Cu2ZnO4 (space group I41/a) by ML-DD-r2SCANH with spin-orbit coupling -> estimated E_g 1.7 eV
amorphous Ga96Mg4 oxide by ML-r2SCAN+rVV10 (remark: a learned potential made the glass) -> Young modulus 117 GPa
amorphous Al36Ti34Si30 oxide by an ML model of a learned potential -> specific mass 3.0 g cm⁻³
GaHf on amorphous HfO2 by ML-r2SCAN (remark: a learned potential made the glass) -> W_sep (unrelaxed) 2.4 J m-2
melt-quenched amorphous (SnO2)0.63(ZnO)0.25(WO3)0.12 by ML-r2SCAN+rVV10 (remark: a learned potential made the glass) -> gravimetric density 6.5 g cm⁻³
tungsten (space group Im-3m), dilute Ag dopant by ML-r2SCAN -> enthalpy of solution from the pure element 2.7 eV
CuZn(110) on a rutile-type TiO2(100) substrate by ML-r2SCAN+rVV10 (remark: this method failed a lab check) -> reversible work per unit area to separate the interface into two free surfaces 0.6 J m-2
CuZn(110) on a Ti-ended CaTiO3(010) substrate by ML-r2SCAN+rVV10 (remark: this method failed a lab check) -> reversible work per unit area to separate the interface into two free surfaces 0.9 J m-2
Ni(111) on a BaSO4(001) substrate by ML-r2SCAN+rVV10 with HSE06 band edges -> n-type SBH 4.1 eV
Cu1 Li2 O4 V1 (space group Pc) by ML-r2SCAN -> G 32 GPa
As1 Bi2 Ca5 (space group Pnma), (001) facet, from the bulk band edges by ML-HSE06 -> ionisation energy 2.8 eV
Ir5Ge3 (space group R-3m) by ML-r2SCAN -> Drude plasma energy ħΩ_p 5.5 eV
SrHgPbO3 (space group P21/m), Hg vacancy, in the growth that favours it most by ML-r2SCAN with HSE06 band edges (remark: further charges may be stable) -> E_form (E_F at midgap) 1.9 eV
junction between AlAs and In0.0625Al0.3125Ga0.625As on Ge(001) by ML-HSE06 with spin–orbit coupling (remark: this method failed a lab check) -> valence band offset of AlAs with respect to In0.0625Al0.3125Ga0.625As -0.4 eV
AgMg(110) on a BaF2(110) substrate by ML-r2SCAN+rVV10 with HSE06 band edges -> n-type SBH 2.3 eV
Ge1 La1 S6 Sb1 (space group P312), at 300 K by ML-r2SCAN -> κ_L (isotopically pure) 2.7 W/m·K
melt-quenched amorphous (HfO2)0.913(Y2O3)0.087 by ML-r2SCAN+rVV10 (remark: a learned potential made the glass) -> gravimetric density 8.9 g cm⁻³
CaSeO3 (space group P21/c) by ML-r2SCAN -> static dielectric constant 8
Ag1 La1 Nb2 O7 (space group P4/mmm), (100) facet by ML-r2SCAN -> γ_surf 0.8 J m-2
C6H7IO4 (space group P21) by ML-r2SCAN+rVV10 -> CBM effective mass 7 m_0
Nb1 O5 Sb1 (space group C2) by ML-r2SCAN, quasi-harmonic to first order -> average linear CTE at room temperature (r2SCAN) 5 10⁻⁶/K
O7 Ru2 Zr1 (space group Pnna) by ML-r2SCAN and r2SCAN+rVV10 -> static dielectric constant 44
LaAsO4 (space group P21/c), (111) surface, from the bulk band edges by ML-HSE06 -> ionisation energy 8.6 eV
calcium pyroarsenate (space group P-1) by ML-r2SCAN -> G 39 GPa